Learned estimates of DFT results for real and hypothetical materials (not first-principles results):

6H-SiC(0001)–V₃Rh interface by ML-r2SCAN with HSE06 band edges (remark: this method failed a lab check) => Ec − EF at the interface 0.9 eV
AuNiRb₂O₄ (space group Amm2) by ML-r²SCAN (remark: without LO-TO splitting) => highest optical phonon frequency at Γ 706 cm^-1
Au(100) (Fm3̄m) deposited on CuAlTe₂(001) (I4̄2d) by ML-r2SCAN+rVV10 with HSE06 band edges (remark: this method failed a lab check) => Ec − EF at the interface 1.6 eV
Co₂NiO₆ (space group C2/m) by ML-r²SCAN => bulk modulus K 80 GPa
SiO₂/HfO₂ (amorphous, oxide dipole layer with Gd/Ce = 75/25) by ML-r²SCAN (remark: a learned potential made the glass; this method failed a lab check; the HfO2 is largely crystalline) => threshold voltage shift -0.48 V
NiSb(0001) (P6₃/mmc) deposited on ZnS(110) (F4̄3m) by ML-r2SCAN+rVV10 with HSE06 band edges (remark: this method failed a lab check) => Ec − EF at the interface 1.5 eV
PtY/amorphous ZrO₂ gate stack by ML-r²SCAN (remark: a learned potential made the glass) => work of separation with slabs frozen at the interface geometry 3.1 J/m2
amorphous Ho₀.₆V₀.₄O₁.₉ on top of 4H-SiC by ML-r2SCAN with hybrid band edges (remark: a learned potential made the glass; this method failed a lab check; 4f levels left out) => barrier height for electrons going from 4H-SiC to Ho₀.₆V₀.₄O₁.₉ -0.2 eV
Ba2InGe (space group Amm2) by ML-r²SCAN => room-temperature resistivity 135 μΩ cm
fcc Zn, dilute La solute by ML-r²SCAN => impurity solution energy relative to its pure element 0.2 eV
WSc₂S₆ (space group P321) by ML-r²SCAN => low-frequency dielectric constant 35
Cu₂SrGeTe₄ (space group I222) by ML-r²SCAN => elastic shear modulus 12 GPa
a-Ag₂₆Se₇₄ by ML-r2SCAN+rVV10 (remark: a learned potential made the glass) => E 26 GPa
Zr (space group P6/mmm), dilute Co solute by ML-r²SCAN => impurity solution energy relative to its pure element 0.9 eV
amorphous Mg26Se57Te17 by ML-r2SCAN with HSE06's shift (remark: a learned potential made the glass; this method failed a lab check) => estimated Tauc-plot optical bandgap 1.4 eV
Mn3NiRhN (space group R3m) by ML-r²SCAN => bulk modulus K 159 GPa
Ti₂AlO₅ (space group Cmc2₁) by ML-r²SCAN => bulk modulus K 194 GPa
TiGa3 on Si(111) by ML-r2SCAN with HSE06 band edges (remark: this method failed a lab check) => Ec − EF at the interface 0.4 eV
In₂AsP(001)–SrVO₃ interface by ML-r²SCAN => interface energy E_int 0.1 J/m2
Zr4IrBi2 (space group I4/mcm) by ML-r²SCAN => plasma energy ħω_p 2.0 eV
Ga₂Hg₃Cu₂N₂Cl₆ (space group P1̄) by ML-HSEsol => optical permittivity ε_opt 4.0
SeSrO₄ (space group P1̄), (110) surface plane by ML-r²SCAN => specific surface energy 0.4 J/m2
La2Cr2O9 (space group P21/c) by ML-r²SCAN => optical permittivity ε_opt 4.1
Ba₀.₅Pb₀.₅TiO₃/NaSbO₃, pseudomorphic on NaSbO₃(001) by an ML model of a dielectric-dependent hybrid+SOC (remark: this method failed a lab check) => barrier height for electrons going from Ba₀.₅Pb₀.₅TiO₃ to NaSbO₃ -0.6 eV